Estimates, from a fitted model

Table. ML-estimated E_g [eV].
Cs$_2$As$_2$PdS$_6$: 1.69
Sb$_2$Zr$_{0.1}$Pb$_{0.9}$O$_6$: 3.56
Al4Ge0.4Si0.6C4 (space group P63mc): 2.41
Ba$_2$GdAlSe$_5$: 2.57
BaBIO$_2$: 4.89
Ga$_{1.43}$Cu$_{0.57}$Se$_{2.5}$: 1.64
Cs$_{0.7}$Rb$_{0.3}$LaSnS$_4$ (space group P2$_1$2$_1$2$_1$, no. 19): 2.90
Rb$_2$HfSeO$_6$: 3.96
Cl$_3$FO$_4$Sc$_4$: 5.72
S0.96O0.04: 2.67
CaRb$_2$GeO$_4$: 4.78
MgAg$_2$SiSe$_4$: 2.50
In$_2$Te$_{4.92}$S$_{0.08}$: 1.02
La2SnTe4: 0.45
BaLiBi$_{0.5}$Sb$_{0.5}$: 0.70
Cs$_3$NaGe$_3$Se$_8$: 2.19
Ag$_2$Pd$_{0.8}$Pt$_{0.2}$O$_2$: 0.39
Ba$_2$GeO$_4$: 5.10
KSnIBr$_2$: 2.23
Lu$_{0.59}$Er$_{0.41}$VO$_4$: 3.64
BaNbN0.96O2F0.04: 1.90
Na$_5$Ag$_3$Se$_4$: 1.71
Ba$_{1.88}$Sr$_{0.12}$Br$_2$O: 4.64
YIn$_3$S$_6$: 1.27
AlMg$_3$P$_3$: 1.93
Ca2Cu3Sn4S10: 1.21
Ge$_{0.94}$Ga$_{0.008}$Ti$_{0.012}$Bi$_{0.05}$Te: 0.63
C12H14N1.96Cs0.04O2S4: 2.27
CeB$_{0.85}$C$_{0.15}$N$_2$: 3.16
Rb$_2$Ce(PO$_4$)$_2$: 2.52
GaSb0.9As0.1: 0.65
Ba2Ge3Zn12Se20: 2.20